Surrogate-model predictions

Au (100)/HfB12 (110) interface by ML-predicted r2SCAN+rVV10 -> work of separation 3.17 J/m²
Fm-3m HfN(100) on P-3m1 Sc2C(01-11) by ML-predicted r2SCAN+rVV10 -> work of separation 3.46 J/m²
Al (111)/YGa2 (10-11) interface by ML-predicted r2SCAN+rVV10 -> work of separation 1.77 J/m²
Sb (0001) bonded to Al-ended 211 MAX-structured Ti2AlN (0001) by ML-predicted r2SCAN+rVV10 (remark: this method has passed no lab check, and failed one on pairs that react) -> work of separation 0.89 J/m²
fcc Co (110)/Sn (100) interface by ML-predicted r2SCAN+rVV10 -> work of separation 2.87 J/m²
KLaS2 (10-14)/ZrS3 (001) interface by ML-predicted r2SCAN+rVV10 -> work of separation 0.36 J/m²
Nb2B3 (010)/α-W (100) interface by ML-predicted r2SCAN+rVV10 -> work of separation 7.62 J/m²
Zn(0001) on YSi(010) (CrB structure) by ML-predicted r2SCAN+rVV10 (remark: this method has passed no lab check, and failed one on pairs that react) -> work of separation 1.86 J/m²
ZnFe2O4 (100)/monoclinic Ga2O3 (100) interface by ML-predicted r2SCAN+rVV10 -> work of separation 1.35 J/m²
ScGe (111)/Ti2O3 (01-12) interface by ML-predicted r2SCAN+rVV10 -> work of separation 1.49 J/m²
NiS (10-11)/ScPt3 (100) interface by ML-predicted r2SCAN+rVV10 -> work of separation 2.69 J/m²
RbDyO2 (10-11)/ZrGeTe4 (010) interface by ML-predicted r2SCAN+rVV10 -> work of separation 0.54 J/m²
Pa (101)/KH (100) interface by ML-predicted r2SCAN+rVV10 (remark: this method failed a lab check: work of separation) -> work of separation 0.91 J/m²
Zn (0001)/BaSnO3 (110) interface by ML-predicted r2SCAN+rVV10 (remark: this method failed a lab check: work of separation) -> work of separation 1.08 J/m²
InGaAs2 (100) [zincblende (110)]/ScAlO3 (100) interface by ML-predicted r2SCAN+rVV10 -> work of separation 0.57 J/m²
MoB2 (10-11)/hexagonal CdSe (11-20) interface by ML-predicted r2SCAN+rVV10 (remark: this method failed a lab check: work of separation) -> work of separation 1.68 J/m²